ML-r2SCAN+rVV10 predicts that amorphous Co44La37Al19 oxide (remark: a learned potential made the glass) has a formation energy of -2.88 eV atom⁻¹.

ML-r2SCAN+rVV10 predicts that Fm-3m PrH2(110) on P63/mmc InSe(0001) (remark: this method failed a lab check) has an interface separation energy of 1.04 J m⁻².